Values estimated by a neural network for real and hypothetical materials (not first-principles results)

ML-r²SCAN+rVV10 run on C9H10N4O4 [#2] finished: formation energy = -0.23 eV/atom
ML-r²SCAN run on Al3MnRu3Zr [#166] finished: plasma frequency = 3.13 eV
ML-r²SCAN+rVV10 run on Bi-II, single strontium impurity atom finished: heat of solution from its element = -1.65 eV
ML-G0W0 with spin-orbit coupling run on Ag2K2S3TeTh [#1] finished: predicted band gap = 2.40 eV
ML-r²SCAN+rVV10 run on 1L-GeSe/ZrSiS finished: unrelaxed work of separation = 0.36 J/m²
ML-r²SCAN run on CuPtRh2 [#123] finished: bulk modulus = 242 GPa
ML-r²SCAN+U run on Ca16CuO32Si7 [#1] (remark: without LO-TO splitting) finished: highest zone-center phonon frequency = 1009 cm-1
ML-r²SCAN run on ScGe deposited on Ge (110) finished: interface energy = 0.75 J/m²
ML-HSE06 with spin–orbit coupling run on GaSb/GaAs0.75P0.125Sb0.125 heterostructure on InAs(110) (remark: this method failed a lab check) finished: electron barrier from the first layer into the second = -0.90 eV
ML-r²SCAN run on amorphous SiO2/HfO2 with an oxide layer of 75% Mg and 25% P (remark: a learned potential made the glass; this method failed a lab check; the HfO2 is largely crystalline) finished: threshold shift = -0.314 V
ML-HSE06 with spin–orbit coupling run on InAs0.5625P0.4375/AlAs0.25P0.3125Sb0.4375 on InP(001) (remark: this method failed a lab check) finished: electron barrier from the first layer into the second = 0.65 eV
ML-RPBE run on Fe4LaSi2 [#58], (100) facet finished: adsorption energy of H by RPBE = -0.68 eV
ML-r²SCAN run on FeGe8Ru7Sm8 [#131] finished: bulk modulus = 108 GPa
ML-r²SCAN run on melt-quenched amorphous Mg18.5Si10.7La9.9Ti2.1O58.8 (remark: a learned potential made the glass) finished: formation energy = -3.17 eV/atom
ML-r²SCAN+rVV10 run on AlCa2GaS5 [#62], (011) facet, from the bulk band edges finished: ionization energy = 5.84 eV
ML-rev-vdW-DF2 run on AsKPdS2 [#4] finished: predicted band gap = 1.27 eV
ML-r²SCAN run on BCu6SiY2 [#166] finished: plasma frequency = 4.00 eV
ML-r²SCAN+rVV10 run on melt-quenched amorphous Te19.8Ta11.6O68.6 (remark: a learned potential made the glass) finished: Young's modulus = 60 GPa
ML-r²SCAN run on Ag2As3Bi6Ge3 [#6] finished: phonon-limited resistivity at 300 K = 72 μΩ cm
ML-HSE run on CuPdS2 [#12] finished: predicted band gap = 0.00 eV
ML-r²SCAN with HSE06 band edges run on KLi4NbO5 [P-1], Ba on K's site (remark: further charges may be stable) finished: transition level above valence band (+1/0) = 4.71 eV
ML-r²SCAN+rVV10 run on BaCoGaLaY [#107] finished: bulk modulus = 33.8 GPa
ML-HSE run on B2Ca6O [#12] finished: predicted band gap = 0.00 eV
ML-r²SCAN run on As3NTi4 [#194], (10-10) facet finished: work function = 4.38 eV